Crystal; Symmetry; Method; Result
C12H10Ni2O11S2; C2/c; ML-r2SCAN+rVV10; atomisation energy per atom 5.08 eV/atom
ZrTa3Bi2Au2; C2/m, monoclinic; ML-r²SCAN; elastic stiffness C44 46.0 GPa